Neural-network predictions (not calculations)

| crystal | space group | case | theory | remark | result |
|---|---|---|---|---|---|
| orthorhombic Fr2UO2(BO3) | No. 63 | (100) surface plane, from the bulk band edges | ML-r2SCAN+U | - | E_vac − E_VBM 2.77 eV |
| AlGaN2(0001)–MgAu interface | - | - | ML-r2SCAN | - | interfacial energy 1.23 J/m² |
| monoclinic BaZnCrF7 | No. 14 | point defect Al_Zn | ML-r2SCAN with HSE06 band edges | further charges may be stable | donor level (+1/0) above E_v 4.48 eV |
| monoclinic ZnSnF4 | No. 5 | - | ML-G0W0 with spin-orbit coupling | - | predicted band gap 5.93 eV |
| amorphous Ta48Co40Nb8Si4 oxide | - | - | ML-r2SCAN+rVV10 | a learned potential made the glass | tensile modulus 89 GPa |
| cubic SrSe(100) on orthorhombic InS(100) | - | - | ML-r2SCAN+rVV10 with HSE06 band edges | - | VBO (film relative to the substrate) 1.50 eV |
| SbNbO4 | I41md | - | ML-r2SCAN+U | - | incompressibility 151 GPa |
| orthorhombic CaBiZnVO6 | No. 40 | - | ML-r2SCAN | - | predicted band gap 3.28 eV |
| CaTiO3(100) (orthorhombic perovskite type) with a Hf(0001) overlayer | - | - | ML-r2SCAN+rVV10 with HSE06 band edges | - | electron barrier height -0.02 eV |
| monoclinic Mn2Si2O5(PoO3) | No. 8 | neutral point defect Va_O, O-rich chemical potentials | ML-r2SCAN+U | - | defect formation energy 3.48 eV |
| indium-tellurium-selenium glass (16 at.% In, 5 at.% Te and 79 at.% Se) | - | - | ML-r2SCAN | a learned potential made the glass | ε(0) 15.4 |
| WHfSe2S2 | P-6m2 | S vacancy | ML-HSE06 | further charges may be stable | acceptor ionization energy (0/-1) 1.04 eV |
| Sc2SiO5 | P21/c | interstitial Zn | an ML model of the study of a defect (r2SCAN, against HSE06's band edges) | further charges may be stable | defect formation energy for a midgap Fermi level, minimized over the allowed atomic chemical potentials 2.36 eV |
| ZnCeS3 | R3c | Ce migration by the interstitial mechanism, charge: 3, path: the easiest | ML-r2SCAN on a learned potential's paths | - | E_m 1.18 eV |
| orthorhombic Ca5OS4 | No. 71 | - | ML-r2SCAN+rVV10 | - | effective mass of a hole (m*_h) 0.94 m_0 |
| amorphous Mg94Si6 oxynitride with 50% N | - | - | ML-r2SCAN+rVV10 | a learned potential made the glass | formation energy E_f -1.68 eV per atom |